Rough figures, taken from calculations and perturbed at random.

In this work, the pair binding energy (Cl_O• + V_Al× -> (Cl_O-V_Al)•, energy released on pairing) for a complex of an Al vacancy and Cl substituting for O in alpha-aluminum(III) oxide (R-3c) (remark: Cl_O–v_Al can rearrange into a lower defect; v_Al can rearrange into a lower defect) at the approximate PBE0 level is about 3.2 eV.
We report the approximate PBE0 pair binding energy (P_Si• + V_O•• -> (P_Si-V_O)•••, energy released on pairing) for a complex of an O vacancy and P substituting for Si in zircon-type hafnium(IV) silicate as about -1.00 eV.
Result for a tetragonal FePt(001) contact on monoclinic As2Te3(201) (remark: this method failed a lab check: a barrier's change between two metals on one substrate), approximate r2SCAN+rVV10 with HSE06 band edges level, electron Schottky barrier: about 0.09 eV.
Next is a complex of N substituting for P and N substituting for P in zinc-blende gallium monophosphide (F-43m), where approximate DFT-HSE06 puts the (0/-) level relative to the valence band maximum at 2.07 eV.
Approximate DFT-r2SCAN energy barrier for migration within the (0 0 1) plane for Mo hopping between interstitial positions in rhombohedral lithium metatantalate (charge state +6) (remark: In r2SCAN the search met a form with two or more host atoms on other elements' sites, 2.7 eV under the path's top; The lowest form's or the saddle's largest moves, in the smaller cell and then in HSE06, add up to over 0.8 Å, so HSE06's value is less sure): about 4.24 eV.
The approximate r2SCAN+rVV10 with HSE06 band edges prediction for the valence-band edge of WTeS above that of PtTeS of a vertical PtTeS/WTeS heterostructure of monolayers (remark: this method failed a lab check: barrier for holes) is about 0.70 eV.
For a Σ17(410) grain boundary in Rh with N in hole 1 and O in hole 3 and its roomy atom taken out and N for its tight atom, we find the approximate DFT-r2SCAN segregation energy per point defect to be about -0.83 eV.
Checked the approximate DFT-r2SCAN vacancy–solute binding energy (positive values indicate attraction) for Ni migration by the vacancy mechanism in Ru (P63/mmc, hcp, on Ru's site, paired with a vacancy of Ru) and got 0.2 eV.
The valence-band edge of SiO2 above that of MgB9N that approximate r2SCAN+rVV10 with HSE06 band edges assigns to P3221 SiO2(10-10) on R-3m MgB9N(0001) is -3.65 eV.
Result for the junction between In0.4375Al0.375Ga0.1875As0.875Sb0.125 and GaSb, (110) orientation, at the in-plane lattice constant of GaSb, approximate HSE06 + spin-orbit coupling level, conduction-band edge of GaSb above that of In0.4375Al0.375Ga0.1875As0.875Sb0.125: about 0.5 eV.
Estimated ΔΦ_Bn for Si-site P at the junction of amorphous Co0.50Si0.50 with Si (sample no. 2, layer 1, site no. 1, local environment: 1 Co, 3 Si) (approximate HSE06 + spin-orbit coupling): about -0.3 eV.
For a system consisting of As substituting for Si in plane 2 (site 1, 4 Si neighbors) at the a-Ti0.33Si0.67/Si interface, sample 1, the approximate r2SCAN (VASP, relaxed) ΔΦ_Bn is about -0.2 eV.
